# Learned estimates of DFT results for materials that may not exist (not calculations)

Q: What does ML-r²SCAN+rVV10 with HSE06 band edges give for monolayer MoSi2N4 on Al(111) (remark: this method failed a lab check)?
A: The Schottky barrier to the conduction band is 0.2 eV.

Q: What does ML-r²SCAN+rVV10 with HSE06 band edges give for 1L MoSSe (S side down) supported on CoSi2(110) (remark: this method failed a lab check)?
A: The Schottky barrier to the conduction band is 0.5 eV.

Task: estimate the ML-r²SCAN+rVV10 with HSE06 band edges result for 1L h-BN supported on Td-WTe2 (remark: this method failed a lab check).
Answer: Schottky barrier to the conduction band 3.5 eV

Task: estimate the ML-r²SCAN+rVV10 with HSE06 band edges result for monolayer WS2 on ZrN(100) (remark: this method failed a lab check).
Answer: Schottky barrier to the conduction band 0.2 eV